Predictions of a model fitted to DFT for materials that may not exist (not calculations).

Compound  Space group  Case  Theory  Surface energy per unit area [J/m2]
Mg2GeTa2O8  C2/m  (20-1) surface  ML-r²SCAN  0.56